This document contains no calculations or measurements, only machine-learned estimates of what each named method would give. Some random noise has been added.

Using surrogate HSE06, we find that the pair dissociation energy (energy needed to split the neutral pair into isolated neutral defects) for O on a host lattice site as a nearest neighbour of one Cr atom in place of a host Ge atom in Ge (Fd-3m) is 2.2 eV.
For the incremental interstitial binding energy of silicon containing one Ti atom in an interstitial position attached to the dopant-decorated vacancy SbV (remark: all defects neutral), surrogate HSE06 yields about 2.8 eV.
In the case of Zn on a host lattice site immediately neighbouring one Br atom in place of a host Si atom in Si (Fd-3m), the neutral-pair binding energy from surrogate HSE06 is about 2.6 eV.
Method: surrogate HSE06; property: pairing energy (isolated neutral defects minus neutral pair, positive if bound); structure: the 1NN complex of Fe at a site normally held by Si with the Ga-on-Ge substitution in SiGe, ordered as zinc blende (the real alloy is random); value: about 0.5 eV.
Result for the nearest-neighbour configuration of O at an interstitial site and Na occupying one Si site in SiGe, ordered as zinc blende (the real alloy is random), surrogate HSE06 level, binding energy (separated minus paired, all defects neutral): 1.2 eV.
Applied to the first-neighbour pair formed by Sn at a site normally held by Si and the H interstitial in SiGe (F-43m), surrogate HSE06 gives the binding energy (energy released when two neutral defects form a neutral pair) as 0.53 eV.
Our surrogate HSE06 estimate of the defect-pair binding energy (all species neutral, positive for attraction) for the nearest-neighbour configuration of Ta occupying one Si site and a substitutional Cd atom in Si is 1.1 eV.
Within the surrogate HSE06 approximation, the binding energy (cost of moving the two defects far apart, all species neutral) for a defect pair in Ge (Fd-3m) with the Fe interstitial next to an interstitial Cr atom takes the value about 2.6 eV.
For a system consisting of Cr at an interstitial site as a nearest neighbour of Sr at a site normally held by Si in SiGe, the surrogate HSE06 complex binding energy (sum of the two neutral formation energies minus that of the neutral pair) is 2.1 eV.
Using surrogate HSE06, we find that the stepwise interstitial binding energy for one Li atom in an interstitial position attached to a vacancy whose nearest neighbours include four Al in Ge (remark: all defects neutral) is 1.0 eV.
Result for a single Nb atom replacing Ge next to a substitutional Ga atom in germanium, surrogate HSE06 level, neutral-pair binding energy (positive when the pair is more stable than its separate neutral parts): 0.42 eV.
Within the surrogate HSE06 approximation, the pair binding energy for the product of interstitial Co falling into an empty Si lattice site in SiGe (F-43m) (remark: all defects neutral) takes the value 3.30 eV.
Our surrogate HSE06 estimate of the neutral-pair binding energy for one F atom in an interstitial position and an interstitial W atom on neighbouring sites in SiGe is 1.4 eV.
For an interstitial Fe atom bound to a single SV defect in Si, the incremental binding energy (separate cluster and interstitial minus the combined complex, all neutral) at the surrogate HSE06 level of theory is 3.3 eV.
Our surrogate HSE06 estimate of the trapping energy (energy released when the neutral cluster binds one more neutral interstitial) for a cluster of four Sb substituted next to a vacancy in Si with a single Mn interstitial attached is 1.4 eV.
For the dopant-decorated vacancy InV in Si (Fd-3m) with the Na interstitial attached (remark: all defects neutral), surrogate HSE06 gives the binding energy of the added interstitial as 1.84 eV.
